Task: estimate the ML-r²SCAN shifted to the HSE06 gap result for HfMo2O8 (hafnium molybdenum oxide) (No. 164).
Answer: optical birefringence at 589 nm 0.04